Compound; Space group; Theory; m_e* [mₑ]
CaCs₂As₄O₁₂; I4̄; ML-r²SCAN; 0.55
Cr₃Mn₂Na₁₂K₈F₃₀; Pm; ML-r²SCAN+U; 6.0
TaCa₂O₃N; Immm; ML-r²SCAN; 0.39
Ag₂La₂Ge₃O₁₀; P1; ML-r²SCAN; 0.49